Sc3GaAu (Pm-3m) by ML-DFT (r2SCAN) (remark: without LO-TO splitting) => highest Γ-point phonon frequency 255 cm⁻¹
amorphous SiO2/HfO2 stack with an oxide layer whose cations are 50% sodium and 50% samarium by ML-DFT (r2SCAN) (remark: a learned potential made the glass; this method failed a lab check; the HfO2 is largely crystalline) => change in threshold voltage -1.12 V
CoZn4 (P3_121) by ML-DFT (r2SCAN) => predicted band gap 0.0 eV
CaSnO3/NaNbO3 heterojunction, strained to Ca0.5Pb0.5Sn0.5Ti0.5O3 (001) by an ML model of a dielectric-dependent hybrid+SOC (remark: this method failed a lab check) => barrier height for holes going from CaSnO3 to NaNbO3 -0.7 eV